Output of a DFT surrogate for possibly hypothetical materials:

(010)-oriented Pd9Ge2 surface in Cmm2; ML-r²SCAN; work function Φ 4.83 eV
Rh(001) deposited on LaInO3(010) (orthorhombic perovskite type); ML-r²SCAN+rVV10 with HSE06 band edges; electron injection barrier 2.07 eV
TlHgSe in C2/m, neutral vacant Hg site, μ_Hg at the Hg-rich limit; ML-LDA; E_f 0.92 eV
Sr3B3Ge2SbO14 in P321, neutral B vacancy, B-rich; ML-r²SCAN; E_f 9.92 eV
Cs2RbAcCl6 in C2/m; ML-HSE06; predicted band gap 6.39 eV
(0001)-oriented ScW2Mg surface in P3m1; ML-r²SCAN; surface energy 0.93 J/m²
CaHfO3 in Pm-3m, (110) surface; ML-r²SCAN; surface energy 1.09 J/m²
AgZn on amorphous HfO2; ML-r²SCAN (remark: a learned potential made the glass); ideal work of separation with unrelaxed surfaces 0.77 J/m²
Y3Sc7Ni4 in C2/m; ML-r²SCAN; electron-phonon resistivity at 300 K 178 μΩ cm
CaZr2O2N2 in Pnma, neutral vacant O site, μ_O at the O-rich limit; ML-r²SCAN; E_f 6.31 eV
monolayer BiOCl on W(100); ML-r²SCAN+rVV10; work of separation without relaxation 1.04 J/m²
KTaV2O8 in Pnma, Ta-on-K antisite, growth conditions most conducive to defect formation; ML-r²SCAN with HSE06 band edges (remark: further charges may be stable); defect formation energy at mid-gap 0.25 eV
BaSm2Se4 in Pnma, Se-on-Sm antisite; ML-DD-RSH-CAM (remark: further charges may be stable; 4f levels left out); transition level ε(+/0) measured from the VBM 0.90 eV
(111)-oriented La5Ta2NbInN8 surface in P4mm; ML-PBEsol; work function Φ 2.64 eV
MoCuH in P4/nmm; ML-r²SCAN; predicted band gap 0.00 eV
C17H13NO4 in P21; ML-HSE06; predicted band gap 3.49 eV
a-Hf0.9Sr0.1O1.16N0.5 gate dielectric on GaN; ML-r²SCAN with hybrid band edges (remark: a learned potential made the glass; this method failed a lab check); conduction-band offset ΔE_c (Hf0.9Sr0.1O1.16N0.5 relative to GaN) 1.31 eV
(10-11)-oriented Ag4Cd2Y3 surface in R-3m; ML-PBEsol; surface energy 1.14 J/m²
Sr3ScCo2O9 in P-3m1; ML-HSE06; predicted band gap 0.00 eV
CaPt4S5 in P42/m; ML-r²SCAN; isotopically pure average lattice thermal conductivity at 300 K (r2SCAN, BTE) 8.0 W/(m K)
a-Hf13Ga8Se79; ML-r²SCAN (remark: a learned potential made the glass); static dielectric constant 12.3
Sc2TaAl3Cd2O12 in Cm; ML-r²SCAN; low-frequency dielectric constant 22.2
K6Pa2Te7Se in P21; ML-HSE06; predicted band gap 1.66 eV
(310)-oriented KH4Cl5 surface in I41/a, from the bulk band edges; ML-HSE06; ionization potential (IP) 8.41 eV
KBr(100)/Ba2ZrS4(001) interface; ML-r²SCAN+rVV10 (remark: this method failed a lab check); ideal work of separation (W_sep) 0.38 J/m²
amorphous Hf63Ca27La10 oxide; ML-r²SCAN with HSE06's shift (remark: a learned potential made the glass; this method failed a lab check); predicted E_g (Tauc) 5.55 eV
InAs/In0.125Al0.75Ga0.125As0.1875Sb0.8125 on GaSb(001); ML-HSE06 + spin-orbit coupling (remark: this method failed a lab check); CBO (In0.125Al0.75Ga0.125As0.1875Sb0.8125 relative to InAs) 1.38 eV
Al0.3125Ga0.6875As0.25Sb0.75/AlAs0.125Sb0.875 on Al0.9375Ga0.0625Sb(001); ML-HSE06 + spin-orbit coupling (remark: this method failed a lab check); CBO (AlAs0.125Sb0.875 relative to Al0.3125Ga0.6875As0.25Sb0.75) 0.46 eV
BaPO(BO3) in Pnma, diffusion of interstitial Ba, ion charge: 2, path: the easiest; ML-HSE06 on a learned potential's paths; migration barrier 0.98 eV
Mn4Fe2Ni3Rh5 in P2/m; ML-r²SCAN; compression modulus 183 GPa
ordered Cs0.5K0.5BrF in I4mm; ML-HSE06; predicted band gap 3.69 eV
Pd7Ga6 in R-3m; ML-r²SCAN; compression modulus 143 GPa